Machine-learning estimates, not calculations

When the vacancy-Cu pair (Vac_Hf–Cu_i) in m-HfO2 is calculated with ML-estimated hybrid DFT (HSE06), the E_bind (Vac_Hf⁻¹ + Cu_i⁺² ⇌ (Vac_Hf–Cu_i)⁺¹, positive means attraction) is 2.9 eV.